Machine-learning estimates, not calculations

When P-3m1 HfTe2(0001) on Pm-3m MgAg(100) is calculated with ML-r²SCAN+rVV10, the interfacial work of separation is 0.9 J m-2.
When Pnma PdSi(101) on Cmc21 Cs2Se3(110) is calculated with ML-r²SCAN+rVV10 (remark: this method failed a lab check: work of separation), the interfacial work of separation is 0.82 J m-2.
When the monoclinic Ta2Se3(10-1)/tetragonal SnO2(110) interface is calculated with ML-r²SCAN+rVV10 (remark: this method failed a lab check: work of separation), the interfacial work of separation is 0.62 J m-2.
We ran ML-r²SCAN+rVV10 on the hexagonal Re(0001)/wurtzite-stannite Cu2HgSiS4(010) interface (remark: this method failed a lab check: work of separation) and found that its interfacial work of separation is 1.85 J m-2.
When the tetragonal MoSi2(001)/wurtzite-kesterite Ag2ZnSiS4(010) interface is calculated with ML-r²SCAN+rVV10 (remark: this method failed a lab check: work of separation), the interfacial work of separation is 1.16 J m-2.
When the tetragonal BaTiO3(100)/zinc-blende BN(100) interface is calculated with ML-r²SCAN+rVV10, the interfacial work of separation is 2.86 J m-2.
We ran ML-r²SCAN+rVV10 on Pnnm CrB4(100) on R-3m YOF(0001) (remark: this method failed a lab check: work of separation) and found that its interfacial work of separation is 1.15 J m-2.
When the tetragonal Ba2ZrO4(001)/cubic CdTe(100) interface is calculated with ML-r²SCAN+rVV10, the interfacial work of separation is 0.55 J m-2.
When the hexagonal Hf5Si3(0001)/cubic Ca(100) interface is calculated with ML-r²SCAN+rVV10, the interfacial work of separation is 2 J m-2.
When the tetragonal FePt(001)/TiSi2(010) (Fddd) interface is calculated with ML-r²SCAN+rVV10, the interfacial work of separation is 4.38 J m-2.
We ran ML-r²SCAN+rVV10 on the cubic ZrN(100)/tetragonal Zr9S2(001) interface and found that its interfacial work of separation is 2.65 J m-2.
We ran ML-r²SCAN+rVV10 on P63mc AlN(10-10) on P2/c Lu2WO6(100) and found that its interfacial work of separation is 1.78 J m-2.
When the FeB-type TiB(210)/CrB-type NiB(010) interface is calculated with ML-r²SCAN+rVV10, the interfacial work of separation is 3.69 J m-2.
We ran ML-r²SCAN+rVV10 on I-42d CuAlS2(101) on R-3 CaPtF6(01-12) and found that its interfacial work of separation is 0.89 J m-2.
We ran ML-r²SCAN+rVV10 on the orthorhombic PdSe2(001)/α-NdB3O6(10-1) interface and found that its interfacial work of separation is 0.35 J m-2.
When P4/mmm MnIr(101) on P-3m1 CaMg2Sb2(0001) is calculated with ML-r²SCAN+rVV10 (remark: this method failed a lab check: work of separation), the interfacial work of separation is 1.81 J m-2.